Machine-learning estimates, not calculations

surrogate r2SCAN+rVV10 gives a Ba$_{2}$ZnSb$_{2}$(010) (Ibam)/Ag$_{2}$O(110) (Pn$\bar{3}$m) stack an ideal work of separation (W$_{sep}$) of 1.7 J/m². surrogate r2SCAN+rVV10 gives a W(100) (Pm$\bar{3}$n)/CsPbCl$_{3}$(100) (Pm$\bar{3}$m) stack (remark: this method failed a lab check: work of separation) an ideal work of separation (W$_{sep}$) of 1.5 J/m². surrogate r2SCAN+rVV10 gives P21/m PbTi3O7(100) on R-3m Bi2Te2Se(0001) an ideal work of separation (W$_{sep}$) of 0.3 J/m². surrogate r2SCAN+rVV10 predicts that Cmc21 WP2(021) on P4/nmm TmOI(001) (remark: this method failed a lab check: work of separation) has an ideal work of separation (W$_{sep}$) of 0.2 J/m². surrogate r2SCAN+rVV10 predicts that Pt(001) on Bi2O3(−101) (bismite structure) (remark: this method failed a lab check: a work of adhesion's change between two substrates) has a separation work of 1.3 J/m². surrogate r2SCAN+rVV10 predicts that a C(0001) (P6$_{3}$/mmc)/LaPd$_{3}$(100) (Pm$\bar{3}$m) stack has an ideal work of separation (W$_{sep}$) of 0.8 J/m². surrogate r2SCAN+rVV10 predicts that Cu₂ZnGeS₄(110) on YAlO₃(100) has an ideal work of separation (W$_{sep}$) of 1 J/m². surrogate r2SCAN+rVV10 gives P6/mmm ThNi2(0001) on P-6m2 LiPd(10-11) an ideal work of separation (W$_{sep}$) of 2.8 J/m². surrogate r2SCAN+rVV10 gives a Tc(10$\bar{1}$0) (P6$_{3}$/mmc)/YNi$_{2}$(111) (Fd$\bar{3}$m) stack an ideal work of separation (W$_{sep}$) of 3.9 J/m². surrogate r2SCAN+rVV10 predicts that R-3m NaInS2(10-14) on Fd-3m Si(110) has an ideal work of separation (W$_{sep}$) of 1.1 J/m². surrogate r2SCAN+rVV10 gives Be(0001) on Mo-ended SrMoO3(001) (cubic perovskite structure) (remark: this method has passed no lab check, and failed one on pairs that react) a separation work of 1.9 J/m². surrogate r2SCAN+rVV10 predicts that Cmcm LaRh(010) on Fd-3m Fe3O4(100) has an ideal work of separation (W$_{sep}$) of 2.1 J/m². surrogate r2SCAN+rVV10 gives a HfTe$_{2}$(0001) (P$\bar{3}$m1)/Bi(01$\bar{1}$5) (R$\bar{3}$m) stack an ideal work of separation (W$_{sep}$) of 0.3 J/m². surrogate r2SCAN+rVV10 gives an Os(0001) (P6$_{3}$/mmc)/ScPt$_{3}$(100) (Pm$\bar{3}$m) stack an ideal work of separation (W$_{sep}$) of 4.6 J/m². surrogate r2SCAN+rVV10 gives a TiGe$_{2}$(010) (Fddd)/ThS$_{2}$(001) (Pnma) stack (remark: this method failed a lab check: work of separation) an ideal work of separation (W$_{sep}$) of 1.1 J/m². surrogate r2SCAN+rVV10 gives an AlSb(100) (F$\bar{4}$3m)/HfPdSn(100) (F$\bar{4}$3m) stack an ideal work of separation (W$_{sep}$) of 2.6 J/m². surrogate r2SCAN+rVV10 gives a Mo(111) (Im$\bar{3}$m)/Co$_{2}$MnSi(110) (Fm$\bar{3}$m) stack an ideal work of separation (W$_{sep}$) of 4.1 J/m². surrogate r2SCAN+rVV10 gives a TaNi$_{3}$(001) (Pmmn)/YB$_{4}$(110) (P4/mbm) stack an ideal work of separation (W$_{sep}$) of 4 J/m². surrogate r2SCAN+rVV10 gives Im-3m Na(100) on R-3m Bi2Se3(0001) (remark: this method failed a lab check: work of separation) an ideal work of separation (W$_{sep}$) of 0.8 J/m². surrogate r2SCAN+rVV10 gives an YB$_{2}$(11$\bar{2}$0) (P6/mmm)/CuAlO$_{2}$(01$\bar{1}$2) (R$\bar{3}$m) stack (remark: this method failed a lab check: work of separation) an ideal work of separation (W$_{sep}$) of 1.3 J/m². surrogate r2SCAN+rVV10 gives a KNdS$_{2}$(0001) (R$\bar{3}$m)/MgO$_{2}$H$_{2}$(0001) (P$\bar{3}$m1) stack an ideal work of separation (W$_{sep}$) of 0.3 J/m². surrogate r2SCAN+rVV10 gives an Ag(110) (Fm$\bar{3}$m)/ZrGe$_{2}$(010) (Cmcm) stack an ideal work of separation (W$_{sep}$) of 2 J/m². surrogate r2SCAN+rVV10 predicts that P42/mnm CrO2(101) on P63/mmc Os(0001) has an ideal work of separation (W$_{sep}$) of 2.6 J/m². surrogate r2SCAN+rVV10 predicts that Fm-3m Ir(100) on Fm-3m PtIn2(111) has an ideal work of separation (W$_{sep}$) of 3.1 J/m². surrogate r2SCAN+rVV10 gives Ag(111) on Si-ended Mo3Si(110) (A15 structure) (remark: this method has passed no lab check, and failed one on pairs that react) a separation work of 2.3 J/m². surrogate r2SCAN+rVV10 gives K(110) in contact with sinoite-structured Si$_{2}$N$_{2}$O(110) (remark: this method failed its lab check) a separation work of 1.2 J/m². surrogate r2SCAN+rVV10 gives a CaTi$_{2}$O$_{4}$(001) (Cmcm)/CoSn(0001) (P6/mmm) stack an ideal work of separation (W$_{sep}$) of 2 J/m². surrogate r2SCAN+rVV10 gives a MoSi$_{2}$(101) (I4/mmm)/GaF$_{3}$(0001) (R$\bar{3}$c) stack (remark: this method failed a lab check: work of separation) an ideal work of separation (W$_{sep}$) of 1.5 J/m². surrogate r2SCAN+rVV10 gives a BiOCl(001) (P4/nmm)/SrF$_{2}$(110) (Fm$\bar{3}$m) stack an ideal work of separation (W$_{sep}$) of 0.4 J/m². surrogate r2SCAN+rVV10 gives a ZrMo$_{2}$(100) (Fd$\bar{3}$m)/CaWO$_{4}$(001) (I4$_{1}$/a) stack (remark: this method failed a lab check: work of separation) an ideal work of separation (W$_{sep}$) of 2.2 J/m². surrogate r2SCAN+rVV10 predicts that a CuSbS$_{2}$(001) (Pnma)/GeSe(100) (Pnma) stack has an ideal work of separation (W$_{sep}$) of 0.4 J/m². surrogate r2SCAN+rVV10 predicts that a TaN(10$\bar{1}$0) (P$\bar{6}$m2)/LaRh(111) (Cmcm) stack has an ideal work of separation (W$_{sep}$) of 2.1 J/m².